Estimated by a model fitted to DFT

estimated r²SCAN+rVV10 run on orthorhombic SrSn(010)/tetragonal Fe2B(101) interface finished: work of separation = 1.47 J/m²
estimated r²SCAN+rVV10 run on tetragonal PtS(101)/scheelite-type ZrGeO4(001) interface finished: work of separation = 0.56 J/m²
estimated r²SCAN+rVV10 run on α-Pt2Si(100)/cubic HfN(100) interface finished: work of separation = 2.72 J/m²
estimated r²SCAN+rVV10 run on Fm-3m HfB12(100) on Pm-3m LaAlO3(100) (remark: this method failed a lab check: work of separation) finished: work of separation = 2.36 J/m²